Estimated by a model fitted to DFT

cubic LaZn (110)/orthorhombic YGe3 (010) / ML-predicted r2SCAN+rVV10 / W_sep: 2.5 J/m^2
tetragonal W5Si3 (101)/B2 YAg (100) / ML-predicted r2SCAN+rVV10 / W_sep: 3.7 J/m^2
P4/mmm FeNi(101) on Pm-3m RuAl(111) / ML-predicted r2SCAN+rVV10 / W_sep: 4.2 J/m^2
Fm-3m Co2FeAl(110) on F-43m CdTe(110) / ML-predicted r2SCAN+rVV10 (remark: this method failed a lab check: work of separation) / W_sep: 1.3 J/m^2
orthorhombic RuAs2 (010)/6H SiC (0001)A / ML-predicted r2SCAN+rVV10 / W_sep: 3 J/m^2
monoclinic LuNbO4 (110)/orthorhombic Ag3PS4 (100) / ML-predicted r2SCAN+rVV10 / W_sep: 0.7 J/m^2
orthorhombic RuB2 (100)/cubic Li3Sb (111) / ML-predicted r2SCAN+rVV10 (remark: this method failed a lab check: work of separation) / W_sep: 1.7 J/m^2
orthorhombic SrBi2Ta2O9 (100)/rock-salt CdO (100) / ML-predicted r2SCAN+rVV10 / W_sep: 1.5 J/m^2
tetragonal CuAl2 (211)/CsCl-type SmRh (100) / ML-predicted r2SCAN+rVV10 / W_sep: 4 J/m^2
hexagonal Sr (0001)/bcc K (111) / ML-predicted r2SCAN+rVV10 / W_sep: 0.4 J/m^2
cubic RhSi (111)/hexagonal Pt2B (0001) / ML-predicted r2SCAN+rVV10 / W_sep: 3.4 J/m^2
tetragonal Hf5Te4 (110)/hexagonal Ru7B3 (10-10) / ML-predicted r2SCAN+rVV10 / W_sep: 2.6 J/m^2
Sb (0001) coating on WB (112) (α-MoB type) / ML-predicted r2SCAN+rVV10 (remark: this method has passed no lab check, and failed one on pairs that react) / W_sep: 1.2 J/m^2
Ca (001) coating on OsB2 (210) (ruthenium diboride type) / ML-predicted r2SCAN+rVV10 (remark: this method has passed no lab check, and failed one on pairs that react) / W_sep: 2.4 J/m^2
Ce (111) coating on C (110) (diamond structure) / ML-predicted r2SCAN+rVV10 (remark: this method failed its lab check) / W_sep: 4.5 J/m^2
tetragonal ZnSnAs2 (100)/tetragonal CaHI (001) / ML-predicted r2SCAN+rVV10 / W_sep: 0.2 J/m^2